Neural-network predictions for known or invented materials (not simulated directly).

SrCa<sub>2</sub>InGa<sub>2</sub>N<sub>5</sub> (C2) was studied in ML-r²SCAN shifted to the HSE06 gap, where its photovoltaic efficiency limit of a 0.5 μm film from direct optical transitions equals 11 %.
Within ML-r²SCAN+rVV10, Sb<sub>3</sub>Te<sub>4</sub> (Cm) is found to have a ρ<sub>0λ</sub> along the best axis of 21 ×10⁻¹⁶ Ω m².
Within ML-r²SCAN shifted to the HSE06 gap, K<sub>3</sub>Gd<sub>2</sub>(BO<sub>3</sub>)<sub>3</sub> (Amm2) is found to have a n<sub>c</sub>(589 nm) of 1.7.
Ni<sub>3</sub>SbPO (Imma) was studied in ML-DFT-r2SCAN, where its R(650 nm) equals 55 %.